Estimates for ideal, clean interfaces

## CoAl (110)–TiO2 (110) (rutile type) interface
ML-r2SCAN+rVV10 results
remark: this method failed a lab check: a work of adhesion's change between two substrates
interface separation energy: 1.31 J m⁻²

## Fd-3m YRh2(100) on Fm-3m BaSe(100)
ML-r2SCAN+rVV10 results
remark: this method failed a lab check: work of separation
work of separation per unit area: 1.16 J m⁻²